# Predictions of a model fitted to DFT

We ran ML-r²SCAN+rVV10 on glassy AlNbTiHfOx (Al:Nb:Ti:Hf = 51:27:11:11) (remark: a learned potential made the glass) and found that its E_form is -3.17 eV per atom.